Surrogate-model predictions

Ag<sub>2</sub>SiS<sub>3</sub> (001)/Ca<sub>2</sub>Si (100) by surrogate r2SCAN+rVV10 -> work of separation 1.66 J/m²
Ni<sub>5</sub>Ge<sub>3</sub> (100)/SrMg<sub>2</sub>Bi<sub>2</sub> (10-11) by surrogate r2SCAN+rVV10 (remark: this method failed a lab check: work of separation) -> work of separation 1.52 J/m²
In (110)/BaTe<sub>2</sub> (112) by surrogate r2SCAN+rVV10 (remark: this method failed a lab check: work of separation) -> work of separation 0.75 J/m²
V<sub>3</sub>B<sub>2</sub> (201)/CaO (100) by surrogate r2SCAN+rVV10 (remark: this method failed a lab check: work of separation) -> work of separation 1.23 J/m²